Machine-learning estimates, not calculations

Fd-3m Si(110) on F-43m ZnS(100); ML-estimated r2SCAN+rVV10; work per unit area to separate the interface into two free surfaces 1.42 J m-2
ZrSe3(001) (P21/m) with a Cu2HgGeS4(110) (I-42m) overlayer; ML-estimated r2SCAN+rVV10; work per unit area to separate the interface into two free surfaces 0.33 J m-2
Cr2O3(01-12) (R-3c) with a MgS(100) (Fm-3m) overlayer; ML-estimated r2SCAN+rVV10; work per unit area to separate the interface into two free surfaces 1.77 J m-2
Pt(001) in contact with GeO2(0001) (quartz structure); ML-estimated r2SCAN+rVV10 (remark: this method failed a lab check: a work of adhesion's change between two substrates); reversible work per unit area to separate the interface into two free surfaces 0.44 J m-2
R-3m KPrS2(0001) on I41/amd CaCrO4(100); ML-estimated r2SCAN+rVV10; work per unit area to separate the interface into two free surfaces 0.46 J m-2
Fd-3m HfMo2(100) on I4/mmm Sr4P2O(001); ML-estimated r2SCAN+rVV10 (remark: this method failed a lab check: work of separation); work per unit area to separate the interface into two free surfaces 2 J m-2
Im-3m Mo(110) on Pnma HfSi(210); ML-estimated r2SCAN+rVV10; work per unit area to separate the interface into two free surfaces 3.99 J m-2
TaTe2(20-1) (C2/m) with a ZrMo2(100) (Fd-3m) overlayer; ML-estimated r2SCAN+rVV10; work per unit area to separate the interface into two free surfaces 2.03 J m-2
MgF2(110) (P42/mnm) with a KHgF3(110) (Pm-3m) overlayer; ML-estimated r2SCAN+rVV10; work per unit area to separate the interface into two free surfaces 1.24 J m-2
NaMgAs(101) (P4/nmm) with a FePd(001) (P4/mmm) overlayer; ML-estimated r2SCAN+rVV10 (remark: this method failed a lab check: work of separation); work per unit area to separate the interface into two free surfaces 1.61 J m-2
Os(0001) in contact with B-ended TaB2(0001) (aluminium diboride type); ML-estimated r2SCAN+rVV10 (remark: this method has passed no lab check, and failed one on pairs that react); reversible work per unit area to separate the interface into two free surfaces 4.31 J m-2
SrF2(110) (Fm-3m) with a CuAlO2(01-12) (R-3m) overlayer; ML-estimated r2SCAN+rVV10; work per unit area to separate the interface into two free surfaces 0.84 J m-2
ThCu2P2(10-11) (P-3m1) with a V2C(110) (Pbcn) overlayer; ML-estimated r2SCAN+rVV10 (remark: this method failed a lab check: work of separation); work per unit area to separate the interface into two free surfaces 3.18 J m-2
Be(0001) on TaSi2(10−11) (C40 structure); ML-estimated r2SCAN+rVV10 (remark: this method has passed no lab check, and failed one on pairs that react); reversible work per unit area to separate the interface into two free surfaces 3.06 J m-2
InN(0001)A (P63mc) with a Pb(111) (Fm-3m) overlayer; ML-estimated r2SCAN+rVV10 (remark: this method failed a lab check: work of separation); work per unit area to separate the interface into two free surfaces 1.73 J m-2
Hf2Ge(101) (I4/mcm) with a TiN(100) (Fm-3m) overlayer; ML-estimated r2SCAN+rVV10; work per unit area to separate the interface into two free surfaces 1.77 J m-2
WB2(0001) (P63/mmc) with an Ag3Sn(100) (Pmmn) overlayer; ML-estimated r2SCAN+rVV10; work per unit area to separate the interface into two free surfaces 3.46 J m-2
Cu2O(110) (Pn-3m) with a B6As(10-11) (R-3m) overlayer; ML-estimated r2SCAN+rVV10; work per unit area to separate the interface into two free surfaces 1.62 J m-2
ZnSe(111)A (F-43m) with a NiMnSb(111) (F-43m) overlayer; ML-estimated r2SCAN+rVV10 (remark: this method failed a lab check: work of separation); work per unit area to separate the interface into two free surfaces 1.82 J m-2
PbF2(111) (Fm-3m) with a CuI(10-10) (P63mc) overlayer; ML-estimated r2SCAN+rVV10; work per unit area to separate the interface into two free surfaces 0.38 J m-2
Ni(001) in contact with HfO2(110) (polar orthorhombic hafnia structure); ML-estimated r2SCAN+rVV10 (remark: this method failed a lab check: a work of adhesion's change between two substrates); reversible work per unit area to separate the interface into two free surfaces 2.22 J m-2
NbB(001) (Cmcm) with a Mo(110) (Im-3m) overlayer; ML-estimated r2SCAN+rVV10; work per unit area to separate the interface into two free surfaces 5.14 J m-2
ZnGeP2(110) (I-42d) with a TaO2(110) (P42/mnm) overlayer; ML-estimated r2SCAN+rVV10 (remark: this method failed a lab check: work of separation); work per unit area to separate the interface into two free surfaces 1.04 J m-2
SrMg(110) (Pm-3m) with a Pt2Ge(10-10) (P-62m) overlayer; ML-estimated r2SCAN+rVV10; work per unit area to separate the interface into two free surfaces 2.93 J m-2
P4/nmm PaAs2(001) on I4/mmm NbPd3(001); ML-estimated r2SCAN+rVV10; work per unit area to separate the interface into two free surfaces 3.42 J m-2
TiGa3(101) (I4/mmm) with a Gd2BiO2(001) (I4/mmm) overlayer; ML-estimated r2SCAN+rVV10; work per unit area to separate the interface into two free surfaces 2.26 J m-2
Pt(111) (Fm-3m) with a Ti2O(01-11) (P-3m1) overlayer; ML-estimated r2SCAN+rVV10; work per unit area to separate the interface into two free surfaces 5.03 J m-2
Pm-3m TaIr3(111) on I4/mmm Gd2BiO2(001); ML-estimated r2SCAN+rVV10; work per unit area to separate the interface into two free surfaces 3.4 J m-2
Mg(0001) (P63/mmc) with a NdTe(100) (Fm-3m) overlayer; ML-estimated r2SCAN+rVV10; work per unit area to separate the interface into two free surfaces 0.83 J m-2
Co2MnSi(110) (Fm-3m) with an YbSi2(10-11) (P6/mmm) overlayer; ML-estimated r2SCAN+rVV10; work per unit area to separate the interface into two free surfaces 3.06 J m-2
FeNi(101) (P4/mmm) with a Ta5N6(0001) (P63/mcm) overlayer; ML-estimated r2SCAN+rVV10; work per unit area to separate the interface into two free surfaces 3.06 J m-2
C2/m CuAl(10-1) on Cmcm ZrSi(111); ML-estimated r2SCAN+rVV10; work per unit area to separate the interface into two free surfaces 2.51 J m-2